| formula | method | remark | interfacial work of separation [J/m2] |
|---|---|---|---|
| LiF(110) with a Ga(010) overlayer | ML-r2SCAN+rVV10 | this method failed a lab check | 0.35 |